# ML estimates for possibly hypothetical materials (not simulated directly)

We ran ML-r²SCAN with HSE06 band edges on O_i in ZnCo3Sn4O12 in Ibam, #72 (remark: further charges may be stable) and found that its transition level above valence band (+1/0) is 0.79 eV.

We ran ML-DD-RSH-CAM on La on Ba's site in Ba2CaBi2 in Cmc21 (remark: further charges may be stable) and found that its transition level above valence band (+1/0) is 1.53 eV.

We ran ML-hybrid DFT (HSE06) on As_i in NiBe16Si16As32 in P2, #3 (remark: further charges may be stable) and found that its transition level above valence band (+1/0) is 0.42 eV.

When Cl on Se's site in Ca5SeS4 in C2/m is calculated with ML-hybrid DFT (HSE06) (remark: further charges may be stable), the transition level above valence band (+1/0) is 3.22 eV.

We ran ML-hybrid DFT (HSE06) on F_Se in BiSe2 in C2/m, #12 (remark: further charges may be stable) and found that its transition level above valence band (+1/0) is 1.05 eV.

We ran ML-hybrid DFT (HSE06) on Cl_O in Cu2WO4 in P-1, #2 (remark: further charges may be stable) and found that its transition level above valence band (+1/0) is 1.06 eV.

We ran ML-hybrid DFT (HSE06) on H_i in Mg6TiO8 in Fm-3m, #225 (remark: further charges may be stable) and found that its transition level above valence band (+1/0) is 4.36 eV.

We ran ML-r²SCAN+rVV10 with HSE06 band edges on N_Ge in Ge2Se3S in Cm, #8 (remark: further charges may be stable) and found that its transition level above valence band (+1/0) is 0.69 eV.

When interstitial H in C10H14N2O4S in Ibam is calculated with ML-hybrid DFT (HSE06) (remark: further charges may be stable), the transition level above valence band (+1/0) is 2.19 eV.

We ran ML-DD-RSH-CAM on substitutional vanadium on the Cu site in Cu2Ga2Te3S in C2, #5 (remark: further charges may be stable) and found that its transition level above valence band (+1/0) is 1.58 eV.

When a vanadium antisite on the Sr site in SrV4O10 in Cm, #8 is calculated with ML-hybrid DFT (HSE06) (remark: further charges may be stable), the transition level above valence band (+1/0) is 1.31 eV.

We ran ML-hybrid DFT (HSE06) on substitutional vanadium on the Zn site in BaZn2O3 in Immm, #71 (remark: further charges may be stable) and found that its transition level above valence band (+1/0) is 2.81 eV.

We ran ML-r²SCAN with HSE06 band edges on S_N in Sr4AsNTe in Cmcm, #63 (remark: further charges may be stable) and found that its transition level above valence band (+1/0) is 1.55 eV.

When Ni_Mg in MgTi2O5 in Cmcm, #63 is calculated with ML-r²SCAN with HSE06 band edges (remark: further charges may be stable), the transition level above valence band (+1/0) is 1.70 eV.

We ran ML-r²SCAN with HSE06 band edges on Ta_Li in RbLi4TaO5 in P-1, #2 (remark: further charges may be stable) and found that its transition level above valence band (+1/0) is 4.50 eV.

When Ag vacancy in AgZnBSe3 in Cm is calculated with ML-DD-RSH-CAM (remark: further charges may be stable), the transition level above valence band (+1/0) is 0.01 eV.

We ran ML-hybrid DFT (HSE06) on Li_i in Cs5PuScSbO10 in I4_1/a, #88 (remark: further charges may be stable) and found that its transition level above valence band (+1/0) is 2.49 eV.

When N_O in LaVO4 in I4_1/amd, #141 is calculated with ML-r²SCAN with HSE06 band edges (remark: further charges may be stable), the transition level above valence band (+1/0) is 1.40 eV.

When Ca_i in CaY2S4 in Pnma, #62 is calculated with ML-r²SCAN with HSE06 band edges (remark: further charges may be stable), the transition level above valence band (+1/0) is 2.51 eV.

We ran ML-r²SCAN+rVV10 with HSE06 band edges on Sb on Ga's site in GaAl4Sb5 in Imm2 (remark: further charges may be stable) and found that its transition level above valence band (+1/0) is 0.83 eV.

When Cl_O in Sc2(SeO3)2(SeO4) in P2_1/c, #14 is calculated with ML-hybrid DFT (HSE06) (remark: further charges may be stable), the transition level above valence band (+1/0) is 2.71 eV.

When Al_Mg in BaMgBiF in P4/nmm, #129 is calculated with ML-r²SCAN+rVV10 with HSE06 band edges (remark: further charges may be stable), the transition level above valence band (+1/0) is 1.44 eV.

When Se_Hg in CaHgSe2 in Pmc2_1, #26 is calculated with ML-hybrid DFT (HSE06) (remark: further charges may be stable), the transition level above valence band (+1/0) is 0.58 eV.

We ran ML-r²SCAN+rVV10 with HSE06 band edges on Br_Te in AgMg2InTe4 in I-42m, #121 (remark: further charges may be stable) and found that its transition level above valence band (+1/0) is 1.67 eV.

We ran ML-hybrid DFT (HSE06) on Li_i in In7AlAs8 in F-43m, #216 (remark: further charges may be stable) and found that its transition level above valence band (+1/0) is 0.70 eV.

We ran ML-hybrid DFT (HSE06) on Mg on Cu's site in Tb3CuSiSe7 in P63 (remark: further charges may be stable; 4f levels left out) and found that its transition level above valence band (+1/0) is 2.34 eV.

We ran ML-DD-RSH-CAM on Vac_S in Sn3GeS4 in R3, #146 (remark: further charges may be stable) and found that its transition level above valence band (+1/0) is 0.64 eV.

We ran ML-hybrid DFT (HSE06) on Mg_Ga in InGaO3 in P6_3/mmc, #194 (remark: further charges may be stable) and found that its transition level above valence band (+1/0) is 0.41 eV.

When Al_C in Mg2B24C in P-4n2, #118 is calculated with ML-hybrid DFT (HSE06) (remark: further charges may be stable), the transition level above valence band (+1/0) is 0.91 eV.

We ran ML-hybrid DFT (HSE06) on Al_S in CsSrInS3 in Cmcm, #63 (remark: further charges may be stable) and found that its transition level above valence band (+1/0) is 1.97 eV.

When C on As's site in Mg3As2 in P-3m1 is calculated with ML-hybrid DFT (HSE06) (remark: further charges may be stable), the transition level above valence band (+1/0) is 0.01 eV.

When F_O in SrMoO4 in P2_1/c, #14 is calculated with ML-hybrid DFT (HSE06) (remark: further charges may be stable), the transition level above valence band (+1/0) is 4.25 eV.